Rough figures, taken from calculations and perturbed at random

| crystal | space group | system | method | remark | result |
|---|---|---|---|---|---|
| silicon | - | Si monovacancy paired with interstitial H at nearest-neighbour distance | approximate HSE06 | - | binding energy of the complex formed via v_Si(-1) + H_i(+1) → v_Si–H_i(0) 2.65 eV |
| HfO2 | Pca21 | Mg on Hf's site next to Y on Hf's site | approximate HSE06 | the host may rearrange around Mg_Hf(0) | neutral-state association energy 1.29 eV |